compound  space group  case  theory  remark  result
amorphous Ba49P14Te37  -  -  ML-r²SCAN with HSE06's shift  a learned potential made the glass; this method failed a lab check  estimated optical band gap (Tauc) 2.0 eV
orthorhombic Ba4ScNbO8  No. 65  -  ML-r²SCAN+U  without LO-TO splitting  highest-frequency Γ mode without LO–TO splitting 734 cm⁻¹
monoclinic calcium metaborate  No. 9  (13-3)-oriented surface, from the bulk band edges  ML-r2SCAN  -  ionisation energy 7.0 eV
amorphous Zr0.8Ga0.2O1.9/1L MoSe2 interface  -  -  ML-r²SCAN with hybrid band edges  a learned potential made the glass; this method failed a lab check  electron barrier from MoSe2 into Zr0.8Ga0.2O1.9 1.4 eV
amorphous Si59Ta37Ti4 oxide  -  -  ML-HSE06  a learned potential made the glass  estimated band gap (tail states included) 5.1 eV
Sc3Cu/amorphous ZrO2 interface  -  -  ML-r2SCAN  a learned potential made the glass  unrelaxed interfacial separation energy per unit area 4.7 J m-2
trigonal Ho3TeI4Cl3  No. 156  -  ML-r2SCAN  -  optical dielectric constant calculated with r2SCAN 3.9
triclinic NaMn(CO3)2  No. 2  -  ML-r²SCAN+U  -  E_form -1.8 eV atom⁻¹